Values estimated by a neural network for real and hypothetical materials:

At the ML-r²SCAN level, V_Ge^{×} in AlZn2Ni2GeRh2 (P4/mbm) (Ge-rich) shows an E_form of 0.78 eV.
According to ML-r²SCAN, V_Cu^{×} in Ga7Cu8BiB12O18 (P-1) (Cu-rich) has an E_form of 0.72 eV.
At the ML-r²SCAN level, V_O^{×} in RaSiO3 (Pm-3m) (O-rich) shows an E_form of 4.51 eV.
According to ML-r2SCAN+rVV10, V_I^{×} in strontium gold iodide (Sr10Au3I17) (P21/m) (I-rich) has an E_form of 3.02 eV.
At the ML-r²SCAN level, V_Co^{×} in hafnium cobalt boride (Hf2Co12B7) (P-6) (Co-rich) shows an E_form of 1.63 eV.
At the ML-r²SCAN level, a neutral O vacancy in Ca3Ga2Ge4O14 (C2) (O-rich) shows an E_form of 3.31 eV.
At the ML-r2SCAN+rVV10 level, a neutral Si vacancy in SiO2 (P-3m1) (Si-rich) shows an E_form of 15.15 eV.
At the ML-r²SCAN level, V_S^{×} in TlAgMgP2S5 (P-1) (S-rich) shows an E_form of 1.49 eV.
At the ML-r²SCAN level, a neutral N vacancy in Zr20Al3Ga3N32 (P4mm) (N-rich) shows an E_form of 0.82 eV.
According to ML-r²SCAN, V_C^{×} in zirconium carbide (Zr7C3) (Pnma) (C-rich) has an E_form of 2.46 eV.
At the ML-r²SCAN level, V_O^{×} in silver copper oxide (Ag3Cu4O8) (C2/m) (O-rich) shows an E_form of 0.75 eV.
At the ML-r²SCAN level, V_Se^{×} in RaY2NiGeSe7 (R3) (Se-rich) shows an E_form of 1.43 eV.
At the ML-r²SCAN level, V_Ca^{×} in calcium cadmium sulfide (Ca4CdS5) (R3m) (Ca-rich) shows an E_form of 6.80 eV.
At the ML-r²SCAN level, V_Hg^{×} in Hg3SeS2 (C2) (Hg-rich) shows an E_form of 1.93 eV.
According to ML-r²SCAN, V_Rh^{×} in MgRhSn intermetallic (P4/nmm) (Rh-rich) has an E_form of 1.40 eV.
At the ML-r2SCAN+rVV10 level, V_O^{×} in Cs4Y3Zn4GaS3O9 (P1) (O-rich) shows an E_form of 4.77 eV.